Machine-learning estimates, not calculations

surrogate HSE06 run on monoclinic Ga2O3, As in place of one O atom next to a H_i interstitial (remark: shallow levels aren't counted) finished: charge transition level (+6/+4) below the conduction band minimum = 3.41 eV
estimated HSE06 run on In0.5Ga0.5As, with In and Ga in alternate (001) planes (the real alloy is mostly random), Hf on In's site next to Mn on Ga's site finished: association energy for Hf_In(+1) + Mn_Ga(-1) → Hf_In–Mn_Ga(0) = 0.35 eV
estimated r2SCAN run on BeO (P63mc), migration of interstitial Ge, wurtzite, charge +2 finished: long-range migration barrier = 1.4 eV
estimated HSE06 run on wurtzite GaN, complex of substitutional selenium on the nitrogen sublattice and a Cr_i interstitial finished: binding energy (attraction positive) for Se_N(+1) + Cr_i(+1) → Se_N–Cr_i(+2) = -0.49 eV